Surrogate-model predictions

1. cubic ScPdSb (110) covered by monoclinic Ni5Ge3 (100): surrogate r2SCAN+rVV10 (remark: this method failed a lab check: work of separation) work of separation per unit area 2.57 J/m2
2. Cmc21 MoP2(021) on P41212 TeO2(100): surrogate r2SCAN+rVV10 (remark: this method failed a lab check: work of separation) work of separation per unit area 1.27 J/m2
3. tetragonal Nb5Te4 (110) covered by cubic potassium (100): surrogate r2SCAN+rVV10 work of separation per unit area 0.53 J/m2
4. orthorhombic Bi2Al4O9 (010) covered by hexagonal tungsten carbide (11-20): surrogate r2SCAN+rVV10 (remark: this method failed a lab check: work of separation) work of separation per unit area 1.36 J/m2
5. hexagonal ruthenium (0001) covered by cubic copper (111): surrogate r2SCAN+rVV10 work of separation per unit area 3.94 J/m2
6. monoclinic hafnium tritelluride (001) covered by tetragonal dicobalt boride (101): surrogate r2SCAN+rVV10 work of separation per unit area 1.41 J/m2
7. cubic Sc3InN (100) covered by tantalum nitride (11-20) (P-62m): surrogate r2SCAN+rVV10 work of separation per unit area 3.33 J/m2
8. niobium carbide (001) (rock salt structure)/Al3Sc (111) interface: surrogate r2SCAN+rVV10 (remark: this method has passed no lab check, and failed one on pairs that react) interface separation energy 2.13 J/m2